Properties predicted by machine learning for materials that may not exist:

ML-r2SCAN+rVV10 predicts that rhombohedral FeGa$_{3}$Se$_{4}$ (R$\bar{3}$m, #166) has a B$_{0}$ of 34.6 GPa.
ML-HSE06 + spin-orbit coupling predicts that the junction between GaAs$_{1-x}$P$_{x}$ (x = 0.125) and AlSb, pseudomorphic on InP(001) (remark: this method failed a lab check) has a valence band discontinuity ΔE$_{v}$ (positive if higher in the first layer) of -0.26 eV.
ML-r2SCAN gives CaCdSiO4 (I4/mmm) an estimated bandgap of 2.98 eV.
ML-r2SCAN+rVV10 with HSE06 band edges predicts that monolayer BiOBr on Cu(111) (remark: this method failed a lab check) has an n-SBH of -0.41 eV.
ML-HSE06 + spin-orbit coupling gives the junction between In$_{x}$Ga$_{1-x}$As (x = 0.5) and Zn$_{0.0625}$Cd$_{0.375}$Mg$_{0.5625}$S, pseudomorphic on In$_{0.25}$Al$_{0.75}$As(001) (remark: this method failed a lab check) a conduction band discontinuity ΔE$_{c}$ (positive if higher in the second layer) of 0.53 eV.
ML-r2SCAN gives β-Ga$_{2}$O$_{3}$($\bar{2}$01) with a HfRu overlayer an interfacial energy γ of -1.35 J/m².
an ML model of a dielectric-dependent hybrid + spin-orbit coupling predicts that Sr0.5Pb0.5ZrO3/CaSnO3 on NdGaO3(001) (remark: this method failed a lab check) has a conduction band discontinuity ΔE$_{c}$ (positive if higher in the second layer) of -0.57 eV.
ML-r2SCAN predicts that a neutral Al vacancy in Hf3AlN2 (P63/mmc) (Al-rich) has an energy of formation of 3.30 eV.
ML-r2SCAN with hybrid band edges predicts that amorphous Hf0.6Y0.4O1.8 on InGaAs2 (remark: a learned potential made the glass; this method failed a lab check) has a conduction band discontinuity ΔE$_{c}$ (positive if higher in the insulator) of 2.85 eV.
ML-r2SCAN with HSE06's shift gives non-crystalline aluminum-arsenic-selenium-sulfur (36 at.% Al, 19 at.% As, 10 at.% Se and 35 at.% S) (remark: a learned potential made the glass; this method failed a lab check) an estimated optical gap E$_{opt}$ from Tauc extrapolation of 2.41 eV.
ML-r2SCAN gives a crystalline Zr$_{3}$WN$_{4}$ gate on a-Al$_{2}$O$_{3}$ (remark: a learned potential made the glass; this method failed a lab check) an effective work function (EWF) of 4.51 eV.
ML-r2SCAN gives tetragonal CaIr$_{2}$Ge$_{2}$ (P4/nmm, #129) an intraband plasma frequency of 3.96 eV.
ML-r2SCAN+rVV10 with HSE06 band edges predicts that Pmn21 Cu2CdSiS4(110) on P42/mnm SnO2(100) has a valence band discontinuity ΔE$_{v}$ (positive if higher in the film) of 2.74 eV.
ML-r2SCAN with HSE06's shift gives amorphous Sn34Sb21Ge5Se40 (remark: a learned potential made the glass; this method failed a lab check) an estimated optical gap E$_{opt}$ from Tauc extrapolation of 0.45 eV.
ML-HSE06 on a learned potential's paths predicts that Cs$_\text{i}$ migration in orthorhombic CsHgS (Cmmm, #65) (ion charge: 2, path: the easiest) has an activation barrier for hopping of 0.16 eV.
ML-HSE06 predicts that ZnCr2PaO8 (F222) has an estimated bandgap of 2.02 eV.
ML-r2SCAN+rVV10 predicts that non-crystalline Zr$_{21.5}$Al$_{14.9}$Hf$_{5}$O$_{25.2}$N$_{33.4}$ (remark: a learned potential made the glass) has a density ρ of 5.47 g/cm3.
ML-HSE06 predicts that the monoclinic ScZn$_{2}$Sb$_{3}$S$_{8}$(11$\bar{1}$) surface (Cm, #8) (from the bulk band edges) has a valence band maximum below the vacuum level of 5.73 eV.
ML-HSE06 predicts that the monoclinic PbTaO$_{4}$(010) surface (P2$_{1}$/c, #14) (from the bulk band edges) has a valence band maximum below the vacuum level of 6.77 eV.
ML-r2SCAN+rVV10 gives Fm-3m Ag(110) on F-43m Li2AgSb(110) (remark: this method failed a lab check) a work of separation of 1.43 J/m².
ML-RPBE predicts that the tetragonal Hf$_{2}$Sc$_{4}$As$_{2}$N(112) surface (P$\bar{4}$m2, #115) has an adsorption energy of atomic hydrogen at the GGA-RPBE level of -1.14 eV.
ML-r2SCAN+rVV10 predicts that the monoclinic Ag$_{2}$CdGeTe$_{2}$Se$_{2}$(001) surface (C2, #5) has a γ$_{surf}$ of 0.40 J/m².
ML-r2SCAN predicts that cubic CuAsF$_{6}$ (copper(I) hexafluoroarsenate) (Fm$\bar{3}$m, #225) has an intraband plasma frequency of 0.84 eV.
ML-HSE06 gives monoclinic Ra$_{2}$ZrTa$_{4}$PtS$_{5}$ (P2$_{1}$/m, #11) an estimated bandgap of 0.00 eV.